Estimates, from a fitted model

For each compound: ML-estimated lattice thermal conductivity [W/(m K)]; ML-estimated average volume per atom [Å³/atom]; ML-estimated highest zone-centre phonon frequency [cm⁻¹]; ML-estimated formation energy [eV/atom]; ML-estimated thermal conductivity [W/(m K)]
C0.9Fe0.1 (Pnnm, no. 58) = 58 8.62 1487 0.21 41.8
KGeSb = 2.0 31.8 225 -0.34 1.96
Ba2SiP2S9 = 1.0 25.2 670 -1.19 1.18
TaSnPt = 4.7 19.57 190 -0.42 8.8
VAsRu = 13 14.75 282 -0.43 10.2
O0.98Se0.02 = 1.9 14.50 1633 0.10 2.12
CaFe2Sb0.4P1.6 = 6.0 15.85 388 -0.76 4.13
Sc3CdSiP5 = 4.9 19.67 462 -1.01 3.80
SiBi2Te4 = 0.47 30.9 235 -0.21 0.77
TeFeAs2 = 4.5 20.2 297 -0.21 4.85
Ca0.84Sr0.16Co1.9As2 = 4.8 17.02 280 -0.63 14.1
GeBi3SbS7 (P-3m1, no. 164) = 0.72 24.5 337 -0.34 0.67
Hf0.95Ti0.05Re2 = 12 16.88 273 -0.37 14.0
GeBiTe3 = 0.73 32.2 255 -0.18 0.71
Ta0.81CrSb0.1Bi0.9 = 3.3 19.53 276 0.00 2.76
Nb0.86CoC0.15N0.85 = 13 10.64 696 -0.67 10.0